Surrogate-model predictions

wurtzite GaN (P63mc), S on N's site next to Si on N's site / ML-predicted HSE06 hybrid DFT / E<sub>b</sub> (Fermi energy at the valence band edge, energy cost of separating the pair) -0.82 eV
monoclinic HfO<sub>2</sub>, Ni<sub>i</sub>–Fe<sub>i</sub> center / surrogate HSE06 hybrid DFT / E<sub>b</sub> (neutral defects, energy cost of separating the pair) 0.47 eV